Estimated by a model fitted to DFT

When an In atom occupying a Ge site paired with a P atom occupying an O site in rutile GeO2 is calculated with ML-estimated HSE06 (remark: shallow levels aren't counted), the location of ε(-1/-2) above the valence band edge is 2.72 eV.

When the Cl_O-Ta_Al complex in rhombohedral LaAlO3 is calculated with surrogate HSE06 (remark: shallow levels aren't counted), the transition level above valence band (+2/+1) is 4.52 eV.

We ran surrogate HSE06 on a complex of Cl substituting for O and a Ni atom at an interstitial site in bixbyite In2O3 (remark: shallow levels aren't counted) and found that its +3/+2 thermodynamic level (from VBM) is 1.74 eV.

When the first-neighbour pair formed by the Ca-on-Zr substitution and Zr on the O sublattice in m-ZrO2 is calculated with surrogate HSE06 (remark: shallow levels aren't counted), the +2/0 ionization level above the VBM is 3.5 eV.

We ran ML-HSE06 on interstitial Co paired with interstitial F in C (space group Fd-3m) (remark: shallow levels aren't counted) and found that its ε(0/-1) referenced to the valence band edge is 4.88 eV.

When the first-neighbour pair formed by substitutional Ge on the Hf site and the Si-on-Hf substitution in Hf0.5Zr0.5O2 in hafnia's polar orthorhombic form, with Hf and Zr in alternate (001) planes is calculated with ML-predicted HSE06 (remark: shallow levels aren't counted), the transition level for +2/+1 relative to the VBM is 0.47 eV.

When a Ba atom occupying a Sr site paired with a Hf_Sr substitution in antiferrodistortive SrTiO3 is calculated with ML-HSE06 (remark: shallow levels aren't counted), the +2/+1 charge-state transition energy above the VBM is 3.26 eV.

We ran ML-HSE06 on the Ni_Ge-Cr_i pair in germanium (remark: shallow levels aren't counted) and found that its E(0/-1) − E_VBM is 0.62 eV.

We ran surrogate HSE06 on the C_O-Hf_La pair in hexagonal La2O3 (space group P-3m1) (remark: shallow levels aren't counted) and found that its transition level above valence band (+7/+5) is 2.31 eV.

We ran estimated HSE06 on substitutional Hf on the O site with interstitial Na as its nearest neighbour in HfO2 (space group Pca21) (remark: shallow levels aren't counted) and found that its thermodynamic charge transition level (+1/0) from the valence band is 4.58 eV.

We ran estimated HSE06 on tungsten substituting for zinc paired with yttrium on the zinc site in crystalline InGaZnO4, with Ga and Zn ordered in rows (remark: shallow levels aren't counted) and found that its transition level above valence band (+2/+1) is 2.85 eV.

When an O_C substitution beside Cl substituting for C in 3C-SiC (space group F-43m) is calculated with ML-predicted HSE06 (remark: shallow levels aren't counted), the transition level above valence band (+5/+3) is 0.39 eV.